Surrogate-model predictions

We ran estimated r²SCAN+rVV10 on Fd-3m ZnRh2O4(100) on I-4 ZnAl2Te4(100) and found that its separation work is 1.7 J m⁻².
When F-43m BP(111)B on F-43m GaN(111)A is calculated with estimated r²SCAN+rVV10, the separation work is 4.9 J m⁻².
We ran estimated r²SCAN+rVV10 on Pb (111) on a MgF₂ (100) (rutile type) substrate (remark: this method failed a lab check: a work of adhesion's change between two substrates) and found that its ideal work of separation (W_sep) is 0.3 J m⁻².
We ran estimated r²SCAN+rVV10 on IrO₂ (100) [P4₂/mnm] grown on YBO₃ (100) [Cmcm] (remark: this method failed a lab check: work of separation) and found that its separation work is 1.6 J m⁻².
We ran estimated r²SCAN+rVV10 on Ti₃AlN (110) [Pm3̄m] grown on TaSb₂ (001) [C2/m] and found that its separation work is 3.6 J m⁻².
When P21/c MoO2(100) on P63/mmc Be(10-10) is calculated with estimated r²SCAN+rVV10, the separation work is 2.2 J m⁻².
We ran estimated r²SCAN+rVV10 on Cmce CoGe2(201) on P-6m2 NbN(10-10) and found that its separation work is 1.5 J m⁻².
We ran estimated r²SCAN+rVV10 on Mg (0001) [P6₃/mmc] grown on Hf (101̄0) [P6₃/mmc] and found that its separation work is 2.4 J m⁻².
When I4/mmm SrGa4(101) on P63/mmc MoSe2(0001) is calculated with estimated r²SCAN+rVV10 (remark: this method failed a lab check: work of separation), the separation work is 0.8 J m⁻².
When Ti₉Se₂ (100) [Pbam] grown on RbErO₂ (101̄4) [R3̄m] is calculated with estimated r²SCAN+rVV10 (remark: this method failed a lab check: work of separation), the separation work is 1.8 J m⁻².
We ran estimated r²SCAN+rVV10 on Ta₂O₅ (100) [C2/c] grown on CsICl₂ (011̄2) [R3̄m] and found that its separation work is 0.3 J m⁻².
We ran estimated r²SCAN+rVV10 on K (110) on a ZrO₂ (001) (baddeleyite structure) substrate (remark: this method failed a lab check: a work of adhesion's change between two substrates) and found that its ideal work of separation (W_sep) is 0.7 J m⁻².